Estimated by a model fitted to DFT

2H-MoS2, In_Mo–Ca_Mo complex by ML-HSE06 -> binding energy (positive if they attract) (Ca_Mo(-1) + In_Mo(-1) → Ca_Mo–In_Mo(-2)) 0.37 eV
diamond (C), C_i–Sb_C complex by estimated HSE06 -> binding energy (positive if they attract) (Sb_C(+1) + C_i(-2) → Sb_C–C_i(-1)) 5.02 eV
wurtzite GaN (P63mc), Na on Ga's site next to interstitial Mn by estimated HSE06 -> binding energy (positive if they attract) (Na_Ga(-1) + Mn_i(+3) → Na_Ga–Mn_i(+2)) 2.97 eV
tetragonal rutile SnO2, defect pair of interstitial vanadium and substitutional lithium on the tin site by surrogate HSE06 -> binding energy (positive if they attract) (Li_Sn(-2) + vanadium_i(+3) → Li_Sn–vanadium_i(+1)) 4.67 eV